Estimates, from a fitted model

compound | ML-estimated bulk modulus [gigapascals]
cubic V3Rh2C (P4132, cubic): 250
trigonal Sr3MnTa2O9 (P-3m1, trigonal): 150
TlAsO4: 74
GeSO4: 21
ZnB3Ir4Pt: 280
FeN2: 230
Na2Te3Rh: 32
V0.873Ta0.097P2: 170
MgAl2Se4: 44
Sn3Zn2S4Se: 38
Ru3Pb4IO8: 78
ZnPbO3: 150
CBrN3O6: 10
Ni3Ru3ClF21: 26
orthorhombic LiZnF3 (Pnma, orthorhombic): 78
Zr2SP5: 120
Cd3Fe3Se7: 44
Co0.06Fe0.94Sb2 (Pnnm): 90
TeP2: 27
AgGd0.2La0.8Cl4: 40
V0.94Fe0.06O2: 170
Bi2Y6Mn: 58
La0.4Sc0.6Te: 61
Tb3Ti2Bi3S2O19: 100